Predictions of a model fitted to DFT for materials that may not exist.

MgTiPdRh in F-43m; ML-r²SCAN; sunlight absorbed by an opaque piece 42 %